Rough figures, taken from calculations and perturbed at random

approximate HSE06 predicts that the Zn_In substitutional defect adjacent to one C atom in place of a host P atom in zinc-blende InP has a transition level for -1/-2 relative to the VBM of 0.35 eV.

approximate HSE06 gives silicon at a gallium site beside fluorine at a nitrogen site in wurtzite GaN a E_B (neutral) of -0.23 eV.

approximate HSE06 gives As on Ga's site next to B on Ga's site in zinc-blende GaAs an energy lowering upon pairing, As_Ga(0) + B_Ga(0) → As_Ga–B_Ga(0) of 0.03 eV.

approximate HSE06 gives the first-neighbour pair formed by an extra H atom between lattice sites and one B atom in place of a host Si atom in sinoite (Si2N2O) a location of ε(+1/0) above the valence band edge of 0.18 eV.